Approximate values from a learned model for real and hypothetical materials (not first-principles results).

compound & symmetry & system & functional & remark & result \\
\hline
Mg$_2$CaNa$_2$Ba$_3$Ge$_6$O$_{19}$ & C2/c & - & ML-r²SCAN & - & m$_h$ 8 m_e \\
ScB$_3$C$_3$ & P6$_3$/mmc & boron-on-carbon antisite defect (BC) & ML-r²SCAN with HSE06 band edges & further charges may be stable & acceptor ionization energy (0/−1) 0.2 eV \\
Zn(0001) bonded to Sr-terminated SrZrO$_3$(101) & - & - & ML-r²SCAN+rVV10 & this method failed a lab check & work of separation W$_{sep}$ 0.9 J/m² \\
Si0.3125Ge0.6875/Si0.75Ge0.25 on Ge(110) & - & - & ML-HSE06+SOC & this method failed a lab check & valence-band edge of Si$_{0.3125}$Ge$_{0.6875}$ above that of Si$_{0.75}$Ge$_{0.25}$ 0.2 eV \\